Surrogate-model predictions for known or invented materials.

We ran ML-r2SCAN meta-GGA on In and Eu on each other's sites in Eu2InO2 (space group I4/mmm) (charge: 0) and found that its energy to exchange two nearby atoms is 3.3 eV.
When the (31-1) surface of Zr2IrPd (space group P21/m) is calculated with ML-r2SCAN meta-GGA, the work function is 4.0 eV.